# ML estimates for materials that may not exist (not calculations)

crystal & space group & case & theory & remark & result \\
\hline
PrReOsSi2 & I-4m2 & (110) surface & ML-r2SCAN & - & E$_{vac}$ − E$_F$ 3.9 eV \\
LiRhBi(112) & P4/nmm, #129 & - & ML-r2SCAN & - & surface energy 0.6 J/m2 \\
KMg$_2$Hf$_4$S$_8$O$_{24}$(001) & P2, #3 & - & ML-r2SCAN & - & IP 4.9 eV \\
tetragonal BaAu$_2$O$_4$(100)/cubic zirconia(111) interface & - & - & ML-r²SCAN+rVV10 with HSE06 band edges & - & band offset VBM(BaAu$_2$O$_4$) − VBM(ZrO$_2$) 0.7 eV \\
Rb$_2$PtTeSe & Imm2, #44 & substitutional Br on the Se site (BrSe) & ML-DD-RSH-CAM & further charges may be stable & (1+/0) defect level above the top of the valence band 1.5 eV \\
FeSi3 & Cmcm & (011) surface & ML-r2SCAN & - & E$_{vac}$ − E$_F$ 4.8 eV \\
SrMg15O16 & Cmmm & - & ML-r²SCAN, quasi-harmonic to first order & - & r²SCAN orientation-averaged coefficient of linear thermal expansion at 300 K 12 ppm/°C \\
amorphous Ga81In11W8 oxide & - & - & ML-r2SCAN & a learned potential made the glass & ε(0) 12 \\
In0.75Ga0.25P/In0.0625Ga0.9375As on GaAs(001) & - & - & ML-HSE06 + spin-orbit coupling & this method failed a lab check & band offset VBM(In$_{0.75}$Ga$_{0.25}$P) − VBM(In$_{0.0625}$Ga$_{0.9375}$As) -0.4 eV \\
hafnium silicate–BaTi interface & - & - & ML-r2SCAN & a learned potential made the glass & unrelaxed work of separation 2.5 J/m2 \\
Ba$_3$Ag$_{11}$(123) & Immm, #71 & - & an ML model of the study of adsorption in HSE06+D4 (starting from r²SCAN's structures) & - & H adsorption energy (HSE06+D4) -0.3 eV \\
CaCu5-type ThIr$_5$(10$\bar{1}$0) covered by orthorhombic silicon diselenide (110) & - & - & ML-r²SCAN+rVV10 & this method failed a lab check & interfacial work of separation 1.3 J/m2 \\
IrMg(10$\bar{1}$0) & P6$_3$/mmc, #194 & - & an ML model of the study of adsorption in HSE06+D4 (starting from r²SCAN's structures) & - & CO adsorption energy (HSE06+D4) -2.5 eV \\
film of Ti$_3$Ir on silicon(111), with Er segregated at the interface & - & - & ML-r²SCAN with HSE06 band edges & this method failed a lab check; 4f levels left out & n-type SBH 0.2 eV \\
Au & Fm-3m & dilute Ag solute & ML-r2SCAN & - & impurity solution energy relative to its pure element -0.2 eV \\
SmSnO$_2$N & Pc, #7 & - & ML-GW (G₀W₀@r²SCAN) & 4f levels left out & estimated energy band gap 3.3 eV \\